amorphous Ba0.6Si0.4O1.02P0.25 on 4H-SiC / ML-r2SCAN with hybrid band edges (remark: a learned potential made the glass; this method failed a lab check) / conduction band offset of Ba₀.₆Si₀.₄O₁.₀₂P₀.₂₅ with respect to 4H-SiC 0.89 eV